copper magnesium cobalt oxide (CuMgCoO₃) (space group P2₁/m), at a temperature of 300 K
functional: ML-r²SCAN+U
percentage of the inverse lifetime of heat-carrying phonons due to four-phonon collisions: 6.9